At the ML-r²SCAN level, Sc2Sn2PdPt3 (P-4n2) shows a ΔE_f of -0.97 eV per atom. According to ML-PBEsol, RbC9 (P63/mmc) has a resistivity ρ at 300 K of 8.0 uOhm cm. At the ML-r²SCAN level, a neutral Cd vacancy in Cd2Ge2As3P (C2) (Cd-rich) shows an E_form of 2.15 eV. At the ML-r²SCAN level, Mg2In2Zn (C2/c) shows a bare plasma frequency ω_pl of 6.47 eV.